# Learned estimates of DFT results for materials that may not exist (not simulated directly)

| formula | symmetry | theory | result |
|---|---|---|---|
| InPN2 | I-42d | ML-r2SCAN | mean LO phonon frequency ω_LO 53.6 meV |
| N2 Se1 Sr4 | Cmcm, No. 63 | ML-r2SCAN | stiffness matrix element C11 97 GPa |